Surrogate-model predictions

monoclinic HfO2 (P2_1/c), interstitial Cr atom neighboring an O self-interstitial (Cr_i–O_i)
functional: ML-estimated hybrid DFT (HSE06)
remark: shallow levels aren't counted
transition level below conduction band (0/-1): 2.22 eV

monoclinic ZrO2 (P2_1/c), Li atom occupying a Zr lattice site neighboring an O-site vacancy (Li_Zr–V_O)
functional: surrogate hybrid DFT (HSE06)
remark: shallow levels aren't counted
transition level below conduction band (+1/-1): 3.85 eV

β-Si3N4 (P6_3/m), C atom occupying a N lattice site neighboring a Lu atom occupying a Si lattice site (C_N–Lu_Si)
functional: ML-predicted hybrid DFT (HSE06)
remark: shallow levels aren't counted
transition level below conduction band (-1/-2): 2.67 eV

bixbyite In2O3 (Ia-3), S atom occupying an O lattice site neighboring an interstitial H atom (S_O–H_i)
functional: ML-estimated hybrid DFT (HSE06)
remark: shallow levels aren't counted
transition level below conduction band (+3/+1): 1.36 eV

fluorite CaF2, Ti atom occupying a Ca lattice site neighboring an interstitial H atom (Ti_Ca–H_i)
functional: surrogate hybrid DFT (HSE06)
remark: shallow levels aren't counted
transition level below conduction band (+2/+1): 5.01 eV

ordered Hf0.5Zr0.5O2 (Pc), La atom occupying a Zr lattice site neighboring a Se atom occupying an O lattice site (La_Zr–Se_O), ordered alloy structure
functional: estimated hybrid DFT (HSE06)
remark: shallow levels aren't counted
transition level below conduction band (-1/-3): 0.12 eV